Learned estimates of DFT results for known or invented materials (not first-principles results):

crystal, symmetry, theory, strongest infrared line's intensity [km/mol]
Gd2O2Se (gadolinium oxyselenide), "P-3m1, no. 164", ML-r²SCAN, 2077
Ag2LaO2F, "Cmcm, no. 63", ML-r²SCAN, 883